# Estimates from a network trained on simulations for real and hypothetical materials

## calcium peroxide (CaO$_{2}$) (C2/c, No. 15), V$_{\mathrm{O}}$ defect
ML-DD-RSH-CAM results
remark: further charges may be stable
transition level above valence band (0/-1): 3.86 eV

## Co$_{2}$MnSi(110)/AlGaAs$_{2}$(100) [zincblende (110)] interface
ML-r2SCAN+rVV10 with HSE06 band edges results
remark: this method failed a lab check
electron barrier: 0.55 eV

## SnIn$_{2}$SrP$_{4}$ (I$\bar{4}$, No. 82)
ML-r2SCAN+rVV10 results
estimated band gap: 0.74 eV

## Zn$_{3}$Ag$_{2}$F$_{8}$ (C2/m, No. 12), Pt$_{\mathrm{Zn}}$ defect
ML-DD-RSH-CAM results
remark: further charges may be stable
transition level above valence band (0/-1): 5.75 eV

## ZnAuCoSc (I$\bar{4}$m2, No. 119)
ML-r2SCAN results
bulk modulus: 122 GPa

## CuSb (P6$_{3}$/mmc, No. 194)
ML-r2SCAN results
resistivity at 300 K: 11.5 μΩ cm

## NbSrO$_{4}$ (P$\bar{1}$, No. 2), Sr$_{\mathrm{i}}$ defect
ML-HSE06 results
remark: further charges may be stable
transition level above valence band (+1/0): 3.84 eV

## largely disordered NiSc on amorphous SiO2
ML-r2SCAN results
remark: a learned potential made the glass
unrelaxed work of separation: 3.37 J/m²

## amorphous SiO$_{2}$/HfO$_{2}$ gate stack with 75% In–25% Mo oxide dipole layer
ML-r2SCAN results
remark: a learned potential made the glass; this method failed a lab check; the HfO2 is largely crystalline
threshold shift: -0.157 V

## Cu$_{3}$Mg$_{9}$Sr (C2/m, No. 12)
ML-r2SCAN results
shear modulus: 25.0 GPa

## CuZn(110) on Li2O(111) (antifluorite structure)
ML-r2SCAN+rVV10 results
remark: this method failed a lab check
work of separation: 0.53 J/m²

## C$_{6}$H$_{4}$ISbO (P2$_{1}$/c, No. 14)
ML-r2SCAN+rVV10 results
formation energy: -0.09 eV per atom

## a-Hf-La-Si-O (cation ratio Hf:La:Si = 65:20:15)
ML-r2SCAN+rVV10 results
remark: a learned potential made the glass
density: 7.73 g/cm³

## TiGa$_{3}$N$_{4}$ (Pm$\bar{3}$m, No. 221), V$_{\mathrm{Ga}}^{×}$ defect, Ga-rich limit
ML-r2SCAN results
formation energy: -0.78 eV

## hexagonal C(0001)/Dy$_{2}$O$_{2}$Te(101) interface
ML-r2SCAN+rVV10 with HSE06 band edges results
remark: this method failed a lab check; 4f levels left out
electron barrier: 1.85 eV

## Au$_{12}$Sr$_{7}$ (P321, No. 150), V$_{\mathrm{Sr}}^{×}$ defect, Sr-rich limit
ML-r2SCAN results
formation energy: 2.78 eV

## Al$_{8}$SiO$_{14}$ (Pmc2$_{1}$, No. 26), (110) facet
ML-r2SCAN results
ionization potential: 6.74 eV

## ScBa$_{2}$GeS$_{5}$ (Cmc2$_{1}$, No. 36), (110) facet
ML-r2SCAN+rVV10 results
work function: 3.79 eV

## La$_{0.5}$Bi$_{0.5}$LuO$_{3}$/SrZr$_{0.75}$Hf$_{0.25}$O$_{3}$ heterostructure on BaSnO$_{3}$(001)
an ML model of a dielectric-dependent hybrid+SOC results
remark: this method failed a lab check
electron barrier from the first layer into the second: 0.73 eV

## MoRbSb$_{2}$ (Fd$\bar{3}$m, No. 227)
ML-r2SCAN results
estimated band gap: 0.00 eV

## Al$_{5}$Y$_{3}$CaTe$_{13}$ (Pmma, No. 51)
ML-r2SCAN+rVV10 results
estimated band gap: 0.87 eV

## NiAsPt$_{3}$ (P$\bar{1}$, No. 2)
ML-r2SCAN+U results
estimated band gap: 0.00 eV

## LaAu$_{2}$S$_{4}$O$_{16}$ (C2/m, No. 12), at a temperature of 300 K
ML-r2SCAN results
isotopically pure lattice thermal conductivity: 1.85 W/(m K)

## a-Si$_{24.3}$Ti$_{8}$Al$_{4}$O$_{50.4}$N$_{13.4}$
an ML model of a learned potential results
density: 2.72 g/cm³